Surrogate-model predictions

{"formula": "beta-gallium sesquioxide", "case": "magnesium–barium complex (Mg_Ga–Ba_Ga)", "xc": "estimated HSE", "binding energy (positive if they attract) (between neutral defects) [eV]": 0.96}
{"formula": "monoclinic ZrO2", "sg": "P21/c", "case": "Ca on Zr's site next to In on Zr's site", "xc": "ML-estimated HSE", "binding energy (positive if they attract) (Ca_Zr(0) + In_Zr(-1) → Ca_Zr–In_Zr(-1)) [eV]": 0.57}